Properties predicted by machine learning for known or invented materials.

When C4H10BClN2O [P-1] is calculated with ML-r²SCAN, the max. polar LO freq. is 3316 cm^-1.

When C4H6ON3Cu [I-42d] is calculated with ML-r2SCAN+rVV10 and r2SCAN, the max. polar LO freq. is 3348 cm^-1.

We ran ML-r2SCAN and r2SCAN+rVV10 on Ce4MgTe7 [P-3m1] and found that its max. polar LO freq. is 220 cm^-1.

When Rb2Sn2Ge2O7 [P-3m1] is calculated with ML-r2SCAN and HSE06, the max. polar LO freq. is 878 cm^-1.

We ran ML-r²SCAN on Li2Ba2CeO5 [C2/m] and found that its max. polar LO freq. is 664 cm^-1.

When Sr2Zn2CoO2Se2 [I4/mmm] is calculated with ML-r2SCAN and PBEsol+U, the max. polar LO freq. is 529 cm^-1.

We ran ML-PBEsol+U on RbSbF6 [R-3] and found that its max. polar LO freq. is 670 cm^-1.

When Cs8NaCa7PaCl27 [P4212] is calculated with ML-r2SCAN+rVV10 and r2SCAN, the max. polar LO freq. is 310 cm^-1.

When AgGaSiSe4 [I-4] is calculated with ML-r2SCAN+rVV10 and r2SCAN, the max. polar LO freq. is 427 cm^-1.

When SrCoOTe [P6_3mc] is calculated with ML-r2SCAN and HSE06, the max. polar LO freq. is 590 cm^-1.

We ran ML-r²SCAN on Ca(SH)2 [P-3m1] and found that its max. polar LO freq. is 2672 cm^-1.

When Ag3CO3 [P-3c1] is calculated with ML-r²SCAN, the max. polar LO freq. is 1424 cm^-1.

We ran ML-r²SCAN on SrLaF5 [P4/mmm] and found that its max. polar LO freq. is 440 cm^-1.

We ran ML-r²SCAN on SnCl2 [P2_12_12_1] and found that its max. polar LO freq. is 269 cm^-1.

When Cu2BaS3 [Cc] is calculated with ML-r²SCAN, the max. polar LO freq. is 361 cm^-1.

We ran ML-r²SCAN on La2Zr2O5S2 [I4/mmm] and found that its max. polar LO freq. is 887 cm^-1.